Estimated by a model fitted to DFT

With ML-r2SCAN+rVV10, we obtain for hexagonal MoP(10-10) grown on monoclinic Nb2Se3(10-1) a work per unit area to separate the interface into two free surfaces of 0.6 J m-2.

With ML-r2SCAN+rVV10, we obtain for body-centered cubic Li(100) grown on monoclinic ScTaO4(11-1) (remark: this method failed a lab check: work of separation) a work per unit area to separate the interface into two free surfaces of 1.2 J m-2.

With ML-r2SCAN+rVV10, we obtain for tetragonal WB(001) grown on face-centered cubic Pt(110) a work per unit area to separate the interface into two free surfaces of 4.7 J m-2.

Calculations on orthorhombic Cr3C2(001) grown on hexagonal NbB2(10-11) with ML-r2SCAN+rVV10 yield a work per unit area to separate the interface into two free surfaces of 4 J m-2.